ML estimates for known or invented materials (not first-principles results)

Al$_{0.42}$Si$_{0.33}$Ta$_{0.25}$O$_{1.915}$ glass | ML-DFT-r2SCAN (remark: a learned potential made the glass) | estimated gap with tail states 3.79 eV